formula; method; remark; hole barrier from the first layer into the second [eV]
junction between Zn0.0625Mg0.9375S0.625Se0.125Te0.25 and GaP1−xSbx (x = 0.3125) on InAs0.125P0.875(001); ML-HSE06 + SOC; this method failed a lab check; -1.50
junction between In0.4375Al0.5Ga0.0625Sb and AlxGa1−xSb (x = 0.6875) on In0.125Al0.875Sb(110); ML-HSE06 + SOC; this method failed a lab check; 0.15
junction between InxGa1−xAs (x = 0.0625) and AlAs1−xPx (x = 0.6875) on In0.125Al0.875As(001); ML-HSE06 + SOC; this method failed a lab check; 0.74
junction between InxGa1−xAs (x = 0.875) and In0.5Ga0.5As0.5P0.5 on InP(001); ML-HSE06 + SOC; this method failed a lab check; 0.23
junction between Si1−xGex (x = 0.25) and Si0.34375Ge0.5625Sn0.09375 on Ge(110); ML-HSE06 + SOC; this method failed a lab check; -0.32
junction between InxGa1−xAs (x = 0.25) and CdxMg1−xSe (x = 0.125) on InP(001); ML-HSE06 + SOC; this method failed a lab check; 1.70
junction between Si1−xSnx (x = 0.0625) and In0.5Al0.5As0.1875P0.8125 on GaAs(001); ML-HSE06 + SOC; this method failed a lab check; 0.55
In0.4375Ga0.5625As0.75P0.25/AlAs0.5Sb0.5 on InAs(001); ML-HSE06 + SOC; this method failed a lab check; 0.15
junction between ZnSe and Hg0.0625Zn0.9375S0.5625Te0.4375 on GaAs(110); ML-HSE06 + SOC; this method failed a lab check; -0.49
junction between GaP and Al0.1875Ga0.8125As0.3125P0.6875 on GaAs(001); ML-HSE06 + SOC; this method failed a lab check; 0.02
junction between InxGa1−xAs (x = 0.375) and AlAs1−xSbx (x = 0.25) on GaAs0.625Sb0.375(001); ML-HSE06 + SOC; this method failed a lab check; 0.22
junction between InxGa1−xAs (x = 0.875) and Al0.625Ga0.375As0.6875Sb0.3125 on GaSb(001); ML-HSE06 + SOC; this method failed a lab check; -0.14
junction between AlAs1−xSbx (x = 0.9375) and InxGa1−xAs (x = 0.8125) on GaSb(001); ML-HSE06 + SOC; this method failed a lab check; 0.09
junction between InxGa1−xAs (x = 0.3125) and GaAs0.625P0.3125Sb0.0625 on GaAs(001); ML-HSE06 + SOC; this method failed a lab check; 0.14
In0.5Al0.0625Ga0.4375As/AlSb on In0.4375Al0.5625As(001); ML-HSE06 + SOC; this method failed a lab check; -0.52
junction between GaAs1−xSbx (x = 0.0625) and GaP on GaAs(001); ML-HSE06 + SOC; this method failed a lab check; 0.39
junction between Hg0.0625Zn0.125Cd0.8125S0.5Se0.1875Te0.3125 and Zn0.3125Mg0.6875Se0.0625Te0.9375 on ZnTe(001); ML-HSE06 + SOC; this method failed a lab check; -0.13
junction between Si1−xGex (x = 0.625) and Al on Si0.5Ge0.5(001); ML-HSE06 + SOC; this method failed a lab check; 0.66
junction between InxGa1−xP (x = 0.4375) and Al0.4375Ga0.5625As0.9375Sb0.0625 on AlAs(001); ML-HSE06 + SOC; this method failed a lab check; -0.33
junction between InxGa1−xAs (x = 0.6875) and InxGa1−xSb (x = 0.1875) on In0.375Al0.625As(001); ML-HSE06 + SOC; this method failed a lab check; -0.90
junction between AlxGa1−xN (x = 0.6875) and MgxZn1−xO (x = 0.375) on GaN(0001); ML-HSE06 + SOC; this method failed a lab check; -0.12
junction between InxGa1−xAs (x = 0.1875) and In0.625Al0.1875Ga0.1875As on InP(001); ML-HSE06 + SOC; this method failed a lab check; 0.19
junction between In0.1875Al0.0625Ga0.75As and HgxZn1−xS (x = 0.375) on GaAs(001); ML-HSE06 + SOC; this method failed a lab check; 1.08
Zn0.4375Cd0.375Mg0.1875S0.1875Te0.8125/ZnTe on GaAs(001); ML-HSE06 + SOC; this method failed a lab check; -0.22